Machine-learning estimates, not calculations

| Crystal | Case | Theory | Result |
|---|---|---|---|
| fluorite CeO2 | complex of Mn on the Ce site and a H_i interstitial | ML-predicted HSE06 | charge-conserving binding energy for Mn_Ce(-2) + H_i(+1) → Mn_Ce–H_i(-1) 0.92 eV |
| rutile SnO2 | nearest-neighbor pair of a V_Sn vacancy and copper in place of one tin atom | ML-estimated HSE06 | binding energy with the Fermi level at mid-gap 1.83 eV |